| formula | symmetry | method | remark | result |
|---|---|---|---|---|
| SrCa2Mg3 | P4/mmm | ML-DFT (r2SCAN) | - | ħω_p 4.9 eV |
| RbScZn4CTeSe5(010) surface | Cm | ML-r2SCAN+rVV10 | - | VBM depth below vacuum 5.2 eV |
| junction between β-Al0.25In0.5Ga1.25O3 and β-Al1.5In0.25Ga0.25O3, pseudomorphic on β-Al0.25In0.25Ga1.5O3(010) | - | an ML model of a dielectric-dependent hybrid+SOC | this method failed a lab check | barrier height for electrons going from the first layer to the second layer 1.2 eV |
| P4/mmm NbRu(101) on Immm Rb2PtS2(011) | - | ML-r2SCAN+rVV10 with HSE06 band edges | this method failed a lab check | Schottky barrier to the conduction band 0.5 eV |